Surrogate-model predictions

the Zr₂Ni(101) [I4/mcm]/ZnCN₂(110) [I-42d] interface was studied in estimated r2SCAN+rVV10 (remark: this method failed a lab check: work of separation), where its separation work equals 1.7 J m-2.
Within estimated r2SCAN+rVV10, the NbB₂(0001) [P6/mmm]/CaTi₂O₄(001) [Cmcm] interface is found to have a separation work of 2.6 J m-2.
a Rh(111) coating on TiSi(210) was studied in estimated r2SCAN+rVV10 (remark: this method has passed no lab check, and failed one on pairs that react), where its ideal work of separation (W_sep) equals 4.8 J m-2.
Within estimated r2SCAN+rVV10, Pm-3m HfRu(110) on Fm-3m Mg2Ge(110) (remark: this method failed a lab check: work of separation) is found to have a separation work of 3 J m-2.
Within estimated r2SCAN+rVV10, the LiI(110) [Fm-3m]/BaMoO₄(101) [I4₁/a] interface is found to have a separation work of 0.4 J m-2.
Within estimated r2SCAN+rVV10, the NiB(010) [Cmcm]/YMg(100) [Pm-3m] interface is found to have a separation work of 3 J m-2.
the YbSi₂(10-11) [P6/mmm]/Al(110) [Fm-3m] interface was studied in estimated r2SCAN+rVV10, where its separation work equals 1.5 J m-2.
the Ba₄Sb₂O(001) [I4/mmm]/ZnTe(100) [F-43m] interface was studied in estimated r2SCAN+rVV10, where its separation work equals 0.8 J m-2.
the YGe(001) [Cmcm]/CaGa₂As₂(10-14) [R-3m] interface was studied in estimated r2SCAN+rVV10 (remark: this method failed a lab check: work of separation), where its separation work equals 1.2 J m-2.
Within estimated r2SCAN+rVV10, the K₂Se₃(100) [Cmc2₁]/InAs(110) [F-43m] interface is found to have a separation work of 0.6 J m-2.
Within estimated r2SCAN+rVV10, the Be(10-11) [P6₃/mmc]/ScGe(010) [Cmcm] interface is found to have a separation work of 2.3 J m-2.
a Nb(110) coating on V₂C(110) was studied in estimated r2SCAN+rVV10 (remark: this method has passed no lab check, and failed one on pairs that react), where its ideal work of separation (W_sep) equals 4.5 J m-2.